# Output of a DFT surrogate for real and hypothetical materials (not simulated directly)

NbC (100)/1L SnO junction | ML-r²SCAN+rVV10 | ideal work of separation (unrelaxed): 0.66 J/m²
WSi2 (110)/1L GeSe junction | ML-r²SCAN+rVV10 | ideal work of separation (unrelaxed): 1.59 J/m²